Surrogate-model predictions

rock-salt LiF(100) on top of tetragonal InGaAs2(001) [zincblende (100)] | ML-predicted r2SCAN+rVV10 | work of separation (WoS) 0.3 J/m^2